Machine-learning estimates, not calculations

When an AuSn$_4$(010) (Ccce)/ZrN(100) (Fm-3m) junction is calculated with ML-r²SCAN+rVV10, the W$_{sep}$ is 1.47 J m-2.
When P-43m Cu3NbS4(110) on Pnma YScO3(001) is calculated with ML-r²SCAN+rVV10, the W$_{sep}$ is 1.25 J m-2.
We ran ML-r²SCAN+rVV10 on a FeCo(110) (Pm-3m)/La(111) (Fm-3m) junction and found that its W$_{sep}$ is 3.39 J m-2.
We ran ML-r²SCAN+rVV10 on an IrO$_2$(110) (P4$_2$/mnm)/RuIn$_3$(001) (P4$_2$/mnm) junction (remark: this method failed a lab check: work of separation) and found that its W$_{sep}$ is 2.08 J m-2.